{"formula": "lanthanum oxyfluoride (LaOF)", "sg": "P4/nmm, No. 129", "case": "C(O)", "xc": "ML-r2SCAN with HSE06 band edges", "remark": "further charges may be stable", "(-/0) thermodynamic transition level above the valence band edge [eV]": 3.33}
{"formula": "SnGa6ZnAs8(110) surface", "sg": "F-43m, No. 216", "xc": "ML-r²SCAN", "E_vac − E_VBM [eV]": 5.09}
{"formula": "Sn2Au5", "sg": "C2/m, No. 12", "xc": "ML-r²SCAN", "predicted bandgap energy [eV]": 0.00}
{"formula": "ReSbO2F8", "sg": "P2_1/c, No. 14", "xc": "ML-r2SCAN+rVV10", "me* [m_e]": 34}
{"formula": "calcium antimonide (Ca3Sb2)", "sg": "Ia-3, No. 206", "xc": "ML-r2SCAN+rVV10", "predicted bandgap energy [eV]": 1.77}
{"formula": "Pd6TiFe", "sg": "P4/mmm, No. 123", "xc": "ML-r²SCAN", "enthalpy of formation [eV/atom]": -0.41}
{"formula": "amorphous W30Ti29Si21Sb20 oxide", "xc": "ML-r²SCAN", "remark": "a learned potential made the glass", "static relative permittivity εr": 11.5}
{"formula": "amorphous Si77La23 oxynitride with 76% N", "xc": "ML-r2SCAN+rVV10", "remark": "a learned potential made the glass", "formation energy per atom [eV/atom]": -1.70}
{"formula": "FeTi6P", "sg": "P-1, No. 2", "xc": "ML-r²SCAN", "enthalpy of formation [eV/atom]": -0.38}
{"formula": "Fe3PaC", "sg": "Pm-3m, No. 221", "xc": "ML-r2SCAN+rVV10", "predicted bandgap energy [eV]": 0.00}
{"formula": "Au2BaS4", "sg": "I4_1/a, No. 88", "xc": "ML-r²SCAN", "r2SCAN electronic dielectric constant": 8.4}
{"formula": "titanium (Ti)", "sg": "P6_3/mmc, No. 194", "case": "dilute Al impurity", "xc": "ML-r²SCAN", "dissolution energy from the elemental solute [eV]": -1.01}
{"formula": "CrSbS4 bilayer", "xc": "ML-r2SCAN+rVV10", "remark": "this method failed a lab check", "W_sep [J/m²]": 0.272}
{"formula": "Au3NiCo2Al6Sc6", "sg": "P-6m2, No. 187", "xc": "ML-r²SCAN", "predicted bandgap energy [eV]": 0.00}
{"formula": "AlCrWO6", "sg": "P-31c", "xc": "ML-r²SCAN", "modulus of rigidity [GPa]": 131}
{"formula": "Mg2SrAs2", "sg": "P-3m1, No. 164", "case": "Bi(Sr), defect formation energy minimized over growth conditions", "xc": "ML-r2SCAN+rVV10 with HSE06 band edges", "remark": "further charges may be stable", "midgap formation energy [eV]": 1.02}
{"formula": "Be2Mg2ON2", "sg": "R-3m, No. 166", "case": "temperature: 300", "xc": "ML-r²SCAN", "isotopically pure average lattice thermal conductivity at 300 K (r2SCAN, BTE) [W m⁻¹ K⁻¹]": 35}
{"formula": "Al3Ga4Ag2", "sg": "P-1, No. 2", "xc": "ML-r²SCAN", "enthalpy of formation [eV/atom]": 0.08}
{"formula": "amorphous Ba44Ta21Pb18Zr17 oxide", "xc": "ML-r²SCAN", "remark": "a learned potential made the glass", "static relative permittivity εr": 16.5}
{"formula": "InPt4Ho", "sg": "F-43m, No. 216", "xc": "ML-PBEsol", "resistivity ρ at 300 K [uOhm cm]": 57}
{"formula": "Zn4TeSe3", "sg": "P-43m, No. 215", "xc": "ML-r2SCAN+rVV10", "average linear thermal expansion coefficient at 300 K [ppm/°C]": 7.6}
{"formula": "MnGeBr3F", "sg": "I4_1md, No. 109", "xc": "ML-r2SCAN+U", "enthalpy of formation [eV/atom]": -1.25}
{"formula": "LuTlTe2", "sg": "R-3m, No. 166", "case": "F(Te)", "xc": "ML-HSE06", "remark": "further charges may be stable", "(0/+) thermodynamic transition level above the valence band edge [eV]": 0.70}
{"formula": "PuUNa2N4", "sg": "P2/m, No. 10", "xc": "ML-HSE06", "predicted bandgap energy [eV]": 1.79}